Values estimated by a neural network for known or invented materials.

According to ML-r²SCAN, Ba2Sc6InGa6GePt9 [P-6m2, #187] has an intraband plasma frequency of 3.16 eV. At the ML-r²SCAN level, SrCr2Ge2C [P4/mmm, #123] shows an intraband plasma frequency of 2.48 eV. At the ML-r²SCAN level, Au3ScLi4 [P4/mmm, #123] shows an intraband plasma frequency of 5.32 eV. At the ML-r²SCAN level, Ru4Zn3 [I4/mmm] shows an intraband plasma frequency of 3.76 eV. At the ML-r²SCAN level, In5Ge3 [P3m1, #156] shows an intraband plasma frequency of 5.25 eV. At the ML-r²SCAN level, Ca3Sc4Al10Cr2In2 [R-3] shows an intraband plasma frequency of 2.14 eV. At the ML-r²SCAN, from the Fermi surface level, ZrTiGe2 [P1, #1] shows a ⟨ωp⟩ of 2.11 eV. At the ML-r²SCAN level, Ca2AuGe [P2_1/m, #11] shows an intraband plasma frequency of 2.90 eV.